Calculated results with some random noise added

Crystal	Symmetry	Case	Method	Remark	Result
α-GaN	-	C$_{\mathrm{Ga}}$–As$_{\mathrm{N}}$ center	approximate hybrid DFT (HSE06)	As_N–C_Ga(+1) can rearrange into a lower defect; As_N–C_Ga can rearrange into a lower defect	(3+/+) thermodynamic transition level above the valence band edge -0.15 eV
CuAu-I ordered InGaAs2	P-4m2	Te on As's site next to a vacancy of Ga, an ordered alloy	approximate hybrid DFT (HSE06)	-	(-/2-) thermodynamic transition level above the valence band edge 0.21 eV
wurtzite AlN	-	Ca$_{\mathrm{Al}}$–Be$_{\mathrm{Al}}$ center	approximate hybrid DFT (HSE06)	-	(-/2-) thermodynamic transition level above the valence band edge 2.08 eV
alpha-Al$_{2}$O$_{3}$	R$\bar{3}$c, rhombohedral	N$_{\mathrm{O}}$–C$_{\mathrm{O}}$ center	approximate hybrid DFT (HSE06)	the host may rearrange around C_O–N_O(+3)	(3+/2+) thermodynamic transition level above the valence band edge 2.46 eV
α-quartz SiO$_{2}$	-	Ga$_{\mathrm{Si}}$–Ga$_{\mathrm{Si}}$ center	approximate hybrid DFT (HSE06)	-	(0/-) thermodynamic transition level above the valence band edge 1.29 eV
Si$_{2}$N$_{2}$O	Cmc2$_{1}$, orthorhombic	H$_{\mathrm{i}}$–V$_{\mathrm{N}}$ center	approximate hybrid DFT (HSE06)	v_N–H_i(0) can rearrange into a lower defect; v_N–H_i can rearrange into a lower defect	(0/2-) thermodynamic transition level above the valence band edge 5.7 eV
monoclinic HfO$_{2}$	-	S$_{\mathrm{O}}$–Mg$_{\mathrm{Hf}}$ center	approximate hybrid DFT (HSE06)	Mg_Hf–S_O(+6) may not be converged; Mg_Hf–S_O(+4) may not be converged	(6+/4+) thermodynamic transition level above the valence band edge 0.11 eV
HfSiO4	I41/amd	Al on Si's site next to B on Si's site	approximate hybrid DFT (HSE06)	the host may rearrange around Al_Si–B_Si(+1); Al_Si–B_Si can rearrange into a lower defect	(+/0) thermodynamic transition level above the valence band edge 0.6 eV
cubic ZnS	-	V$_{\mathrm{S}}$–Al$_{\mathrm{Zn}}$ center	approximate hybrid DFT (HSE06)	-	(+/-) thermodynamic transition level above the valence band edge 2.58 eV
monoclinic ZrO$_{2}$	P2$_{1}$/c, monoclinic	H$_{\mathrm{i}}$–Nb$_{\mathrm{Zr}}$ center	approximate hybrid DFT (HSE06)	-	(0/-) thermodynamic transition level above the valence band edge 3.97 eV
monoclinic Ga$_{2}$O$_{3}$	-	V$_{\mathrm{Ga}}$ defect	approximate hybrid DFT (HSE06)	the host may rearrange around v_Ga(-2); v_Ga can rearrange into a lower defect	(2-/3-) thermodynamic transition level above the valence band edge 2.08 eV
zinc-blende BN	-	Si$_{\mathrm{B}}$–S$_{\mathrm{N}}$ center	approximate hybrid DFT (HSE06)	-	(2+/+) thermodynamic transition level above the valence band edge 4.34 eV
zircon-type ZrSiO$_{4}$	-	V$_{\mathrm{Si}}$–V$_{\mathrm{O}}$ center	approximate hybrid DFT (HSE06)	v_O–v_Si can rearrange into a lower defect	(2-/3-) thermodynamic transition level above the valence band edge 5.58 eV
alpha-CaF$_{2}$	-	V$_{\mathrm{F}}$ defect	approximate hybrid DFT (HSE06)	-	(0/-) thermodynamic transition level above the valence band edge 8.2 eV
α-quartz GeO$_{2}$	P3$_{1}$21, trigonal	H$_{\mathrm{i}}$–N$_{\mathrm{O}}$ center	approximate hybrid DFT (HSE06)	-	(2+/+) thermodynamic transition level above the valence band edge 0.16 eV
ordered Hf$_{0.5}$Zr$_{0.5}$O$_{2}$	Pc, monoclinic	Ta$_{\mathrm{Hf}}$–N$_{\mathrm{O}}$ center, alloy with ordered site occupancy	approximate hybrid DFT (HSE06)	the host may rearrange around N_O–Ta_Hf(+6); N_O–Ta_Hf(+6) may not be converged	(6+/4+) thermodynamic transition level above the valence band edge 1 eV
B3 AlAs	-	H$_{\mathrm{i}}$–V$_{\mathrm{As}}$ center	approximate hybrid DFT (HSE06)	-	(0/-) thermodynamic transition level above the valence band edge 1.45 eV
MgO	Fm-3m	Al on Mg's site next to Ti on Mg's site	approximate hybrid DFT (HSE06)	-	(2+/+) thermodynamic transition level above the valence band edge 4.35 eV
cubic Sc$_{2}$O$_{3}$	-	Zr$_{\mathrm{Sc}}$–Mg$_{\mathrm{Sc}}$ center	approximate hybrid DFT (HSE06)	-	(+/0) thermodynamic transition level above the valence band edge -0.18 eV
hexagonal La$_{2}$O$_{3}$	P$\bar{3}$m1, trigonal	O$_{\mathrm{i}}$–Al$_{\mathrm{La}}$ center	approximate hybrid DFT (HSE06)	-	(0/2-) thermodynamic transition level above the valence band edge 2.09 eV
wurtzite ZnO	P63mc	N on O's site next to interstitial H	approximate hybrid DFT (HSE06)	-	(+/0) thermodynamic transition level above the valence band edge -0.1 eV
alpha-SnO	P4/nmm	vacancy of Sn next to a vacancy of Sn	approximate hybrid DFT (HSE06)	the host may rearrange around v_Sn–v_Sn(-2); v_Sn–v_Sn(-4) may not be converged	(2-/4-) thermodynamic transition level above the valence band edge 0.06 eV
C	Fd-3m	Ge on C's site next to a vacancy of C	approximate hybrid DFT (HSE06)	-	(+/0) thermodynamic transition level above the valence band edge 0.39 eV
diamond cubic Si	Fd-3m	Te on Si's site next to interstitial Cl	approximate hybrid DFT (HSE06)	Te_Si–Cl_i(+3) is lower with its parts further apart; at or just beyond a band edge in HSE06	(3+/+) thermodynamic transition level above the valence band edge 0.8 eV